Rough figures, taken from calculations and perturbed at random.

Modelling a Mo-on-W substitution neighboring a H interstitial defect (Mo_{W}–H_{i}) in 2H-tungsten disulphide (P6_3/mmc) with approximate HSE06 hybrid DFT, one finds that the E_bind for EF = Ev + Eg/2 (positive = bound) is -0.3 eV.
We report the approximate PBE0 E_bind for Li_{Zn}⁻ + V_{Zn}²⁻ -> (Li_{Zn}-V_{Zn})³⁻ (positive = bound) for a Li-on-Zn substitution neighboring the Zn vacancy (LiZn–VZn) in wurtzite zinc(II) oxide (remark: Li_Zn probably holds its hole too weakly here) as about -1.20 eV.
Note on Se on As's site next to Si on Ga's site in zinc-blende GaAs (F-43m): E_bind for n-type limit, EF = Ec (positive = bound) with approximate HSE06 hybrid DFT is about -0.59 eV.
The approximate r2SCAN meta-GGA data give the E_bind for Be_{Ga}⁻ + Li_{Ga}²⁻ -> (Be_{Ga}-Li_{Ga})³⁻ (positive = bound) for a Be-on-Ga substitution neighboring a Li-on-Ga substitution (BeGa–LiGa) in beta-gallia (C2/m) as -0.68 eV.
Going by approximate HSE06 hybrid DFT, the E_bind for Ta_{Hf}⁰ + H_{i}⁻ -> (Ta_{Hf}-H_{i})⁻ (positive = bound) for a Ta-on-Hf substitution neighboring a H interstitial defect (Ta_{Hf}–H_{i}) in HfZrO4 (hafnium zirconate) (Pc, alloy in an ordered configuration) should be about 0.3 eV.
Question: For a Ti-on-Si substitution neighboring the Si vacancy (TiSi–VSi) in 4H-carborundum (remark: Ti_Si–v_Si(-4) may not be converged; Ti_Si–v_Si can rearrange into a lower defect; v_Si can rearrange into a lower defect), what is the E_bind for Ti_{Si}⁻ + V_{Si}³⁻ -> (Ti_{Si}-V_{Si})⁴⁻ (positive = bound) in approximate HSE06 hybrid DFT? Answer: 0.27 eV.
Note that the approximate r2SCAN meta-GGA E_bind for Al_{Si}⁻ + F_{i}⁺ -> (Al_{Si}-F_{i})⁰ (positive = bound) for an Al-on-Si substitution neighboring a F interstitial defect (Al_{Si}–F_{i}) in 4H-carborundum (P6_3mc) is 0.6 eV.
Approximate r2SCAN meta-GGA puts the E_bind for F_{O}⁺ + Hf_{Al}⁻ -> (F_{O}-Hf_{Al})⁰ (positive = bound) for a F-on-O substitution neighboring a Hf-on-Al substitution (FO–HfAl) in θ-aluminium oxide at 1.31 eV.
The predicted E_bind for V_{B}⁻ + H_{i}⁻ -> (V_{B}-H_{i})²⁻ (positive = bound) for the B vacancy neighboring a H interstitial defect (V_{B}–H_{i}) in h-boron nitride (remark: v_B can rearrange into a lower defect), using approximate HSE06 hybrid DFT, is about 3.79 eV.
Applied to a C-on-Si substitution neighboring a Na interstitial defect (C_{Si}–Na_{i}) in α-quartz silicon dioxide (P3_221) (remark: C_Si–Na_i can rearrange into a lower defect), approximate r2SCAN meta-GGA gives the E_bind for C_{Si}⁰ + Na_{i}⁰ -> (C_{Si}-Na_{i})⁰ (positive = bound) as 1.9 eV.
This section concerns an In-on-Hf substitution neighboring a Mg-on-Hf substitution (InHf–MgHf) in monoclinic hafnium dioxide (remark: the host may rearrange around In_Hf–Mg_Hf(+2); the host may rearrange around In_Hf(+1); the host may rearrange around Mg_Hf(+1)), whose E_bind for In_{Hf}⁺ + Mg_{Hf}⁺ -> (In_{Hf}-Mg_{Hf})²⁺ (positive = bound) in approximate PBE0 is about 0.66 eV.
Within approximate PBE0, the E_bind for Zr_{Si}⁰ + V_{Si}⁰ -> (Zr_{Si}-V_{Si})⁰ (positive = bound) for a Zr-on-Si substitution neighboring the Si vacancy (ZrSi–VSi) in α-quartz silicon dioxide (P3_221) (remark: Zr_Si–v_Si can rearrange into a lower defect) comes to about 2.78 eV.
